| formula | space group | functional | electron band mass [m₀] |
|---|---|---|---|
| C16H6Cl2N4 | P2_1/c, #14 | ML-r2SCAN+rVV10 | 4.3 |
| Cs2Cd4PbBr12 | I4_1/a, #88 | ML-r2SCAN+rVV10 | 0.70 |
| Sr3B6O11F2 | P21 | ML-DFT (r2SCAN) | 0.63 |
| InMnAsO6 | P4_2nm, #102 | ML-r2SCAN+U | 1.15 |
| Ge14H15ClTa4O | P-1, #2 | ML-r2SCAN+rVV10 | 1.14 |
| Cs2Sc2NpSe6 | C2/m, #12 | ML-r2SCAN+rVV10 | 5.1 |
| K4Ba3In2Sn2As8 | C2/c, #15 | ML-r2SCAN+rVV10 | 0.30 |
| Na2VO3 | Pnma, #62 | ML-DFT (r2SCAN) | 8.2 |
| Rb4InI5 | I4, #79 | ML-r2SCAN+rVV10 | 0.64 |
| La2AsH3S6 | P-1, #2 | ML-r2SCAN+rVV10 | 2.31 |
| NdSbS3 | P2/m, #10 | ML-DFT (r2SCAN) | 0.53 |
| CaMg2Mn2(CN2)5 | P-1, #2 | ML-r2SCAN+rVV10 | 2.12 |
| helvine (Be3Mn4Si3O12S) | - | ML-r2SCAN+U | 0.49 |
| K2InPuBr6 | P2_1/c, #14 | ML-r2SCAN+U+rVV10 | 35 |
| Cs2Pt(CN)4Br2 | C2/c, #15 | ML-DFT (r2SCAN) | 2.28 |
| BaCaFeB2O6 | P2_1/m, #11 | ML-r2SCAN+U | 5.2 |
| Rb11Cu4Nb5Te20 | P1, #1 | ML-r2SCAN+rVV10 | 3.2 |
| BiSbF6 | Cmcm, #63 | ML-DFT (r2SCAN) | 1.00 |
| Rb2Na3In5Te10 | I23, #197 | ML-r2SCAN+rVV10 | 0.33 |
| Cd2GeSiAs4 | I-4, #82 | ML-DFT (r2SCAN) | 0.061 |
| Rb3Bi2Br9 | P2_1/c, #14 | ML-r2SCAN+rVV10 | 0.84 |
| K2LaNpCl8 | P-1 | ML-r2SCAN+U | 25.3 |
| Sr4DyBO7 | C2, #5 | ML-DFT (r2SCAN) | 0.57 |
| C16H12As2O5 | P-1, #2 | ML-r2SCAN+rVV10 | 5.6 |